Machine-learned estimates follow: all values approximate what the named method would give, and none is a calculation or measurement. Some random noise has been added.

The ML-estimated HSE06 pair dissociation energy (energy needed to split the neutral pair into isolated neutral defects) for α-Al2O3 containing a single Co interstitial and N at an interstitial site as nearest neighbours is 6.3 eV.
Using ML-estimated HSE06, we find that the neutral-pair binding energy for the nearest-neighbour pair of the S-on-O substitution and the V_O defect in quartz-type GeO2 is 0.0 eV.
Using ML-estimated HSE06, we find that the binding energy (separated minus paired, all defects neutral) for the nearest-neighbour configuration of the Cl_As substitutional defect and one S atom in place of a host As atom in zinc-blende BAs is 0.6 eV.
The pairwise binding energy that ML-estimated HSE06 assigns to rutile SnO2 containing one Bi atom in place of a host Sn atom and an extra Au atom between lattice sites as nearest neighbours (remark: all defects neutral) is 1.3 eV.
For W at an interstitial site with La occupying one Si site as its nearest neighbour in 3C-SiC, the neutral-state binding energy expected from ML-estimated HSE06 is 2.63 eV.
Density functional theory with ML-estimated HSE06 puts the neutral-state binding energy for the first-neighbour pair formed by a single Pt interstitial and the Si_P substitutional defect in InP at 1.5 eV.
With ML-estimated HSE06, the pair dissociation energy (energy needed to split the neutral pair into isolated neutral defects) for the first-neighbour pair formed by a single W atom replacing Zr and N at a site normally held by O in monoclinic ZrO2 is 2.14 eV.
Checked the ML-estimated HSE06 pair binding energy (energy of the isolated neutral defects minus that of the neutral pair) for the B-on-Sn substitution and one Cu atom in an interstitial position on neighbouring sites in rutile SnO2 and got 4.9 eV.
Property: binding energy (neutral pair relative to its separate neutral parts, positive if bound); system: the nearest-neighbour pair of the S_Se substitutional defect and one Si atom in place of a host Se atom in monolayer MoSe2; ML-estimated HSE06 value: 0.5 eV.
If ML-estimated HSE06 is used for the nearest-neighbour configuration of the In_Ga substitutional defect and interstitial Sc in zinc-blende GaAs, the resulting neutral binding energy (referenced to the two isolated neutral defects, positive if pairing is favoured) is 0.4 eV.
Density functional theory with ML-estimated HSE06 puts the binding energy (separated minus paired, all defects neutral) for Br occupying one P site paired with the V_Ga defect at nearest-neighbour distance in zinc-blende GaP at 3.9 eV.
The pair binding strength (energy by which the neutral pair lies below its separate neutral constituents) that ML-estimated HSE06 assigns to F at a site normally held by N immediately neighbouring In occupying one B site in bulk hexagonal BN is 5.3 eV.
Going by ML-estimated HSE06, the neutral-pair binding energy for the V_Si defect directly beside Li at a site normally held by Si in 3C-SiC should be about 2.6 eV.
